Values estimated by a neural network for possibly hypothetical materials (not simulated directly)

formula & symmetry & case & method & result \\
\hline
monoclinic LiTa$_{5}$Os$_{4}$ & C2/m & (110)-oriented surface & ML-r²SCAN & specific surface energy 2.81 J/m² \\
monoclinic CuV$_{2}$O$_{6}$ & C2/m & - & ML-r2SCAN+U & formation enthalpy -2.01 eV per atom \\